Rough figures, taken from calculations and perturbed at random.

The bulk-to-interface segregation energy ΔE_seg (GaN bulk reference) that approximate HSE assigns to C replacing N at the interface between In0.25Ga0.75N and the GaN(0001) substrate (2.85×10¹⁴/cm²) is about -0.15 eV.
With exchange and correlation described by approximate HSE, the ΔE_seg (bulk Si → interface) for substitutional C on Ge or Si sites at the Si0.5Ge0.5/Si(001) interface (1.69×10¹⁴/cm²) (remark: the alloy is an ordered stand-in) is about -0.02 eV.
According to approximate HSE, the ΔE_seg (bulk Ge → interface) for Ge on (111) Si with Pb substitution for either Ge or Si at the interface (1.95×10¹⁴/cm²) equals -0.11 eV.
For reference, the approximate r²SCAN bulk-to-interface segregation energy ΔE_seg (GaN bulk reference) for C in place of N at the interface of AlN on GaN(0001) (2.85×10¹⁴ per cm²) is 0.0 eV.
The approximate HSE data give the bulk-to-interface segregation energy ΔE_seg (In0.5Ga0.5As bulk reference) for Sc substituting for Al, Ga or In at the In0.5Al0.5As/In0.5Ga0.5As(001) interface (1.44×10¹⁴/cm²) as 0.0 eV.
System: H as an interstitial at the interface of Al0.25Ga0.75N on GaN(0001) (2.85×10¹⁴ per cm²); functional: approximate HSE; bulk-to-interface segregation energy ΔE_seg (Al0.25Ga0.75N bulk reference): about 0.04 eV.
The approximate HSE bulk-to-interface segregation energy ΔE_seg (InP bulk reference) for boron sitting on aluminum or indium sites where the In0.5Al0.5As layer meets the underlying InP(001) (1.43×10¹⁴/cm²) is -0.04 eV.
At the approximate r²SCAN level, the ΔE_seg (bulk Ge → interface) for Ge on (001) Si with B substitution for either Ge or Si at the interface (1.69×10¹⁴/cm²) is 0.0 eV.
At the approximate r²SCAN level, the ΔE_seg (bulk Si → interface) for S in place of Ge or Si at the interface of Si on Si0.75Ge0.25(001) (1.66×10¹⁴ per cm²) (remark: the alloy is an ordered stand-in) is about -0.04 eV.
The bulk-to-interface segregation energy ΔE_seg (AlAs bulk reference) for scandium sitting on aluminum or gallium sites where the AlAs layer meets the underlying GaAs(001) (1.56×10¹⁴/cm²), according to approximate r²SCAN, is about 0.06 eV.
The approximate r²SCAN prediction for the bulk-to-interface segregation energy ΔE_seg (Si0.75Ge0.25 bulk reference) of substitutional Te on Ge or Si sites at the Si0.75Ge0.25/Si(110) interface (0.6×10¹⁴/cm²) (remark: the alloy is an ordered stand-in) is 0.00 eV.
If you need the ΔE_seg (bulk Si → interface) for substitutional Zn on Ge or Si sites at the Si0.75Ge0.25/Si(001) interface (0.84×10¹⁴/cm²) (remark: the alloy is an ordered stand-in), approximate r²SCAN gives -0.26 eV.
With exchange and correlation described by approximate HSE, the bulk-to-interface segregation energy ΔE_seg (Si0.5Ge0.5 bulk reference) for substitutional S on Ge or Si sites at the Si0.5Ge0.5/Si(111) interface (1.95×10¹⁴/cm²) (remark: the alloy is an ordered stand-in) is -0.1 eV.
The table lists the approximate r²SCAN ΔE_seg (bulk Si → interface) for substitutional Se on Ge or Si sites at the Si0.5Ge0.5/Si(111) interface (1.95×10¹⁴/cm²) (remark: the alloy is an ordered stand-in) as 0.00 eV.
[approximate HSE] The ΔE_seg (bulk Ge → interface) for N in place of Ge at the interface of GaAs on Ge(001) (1.55×10¹⁴ per cm²) is -0.37 eV.
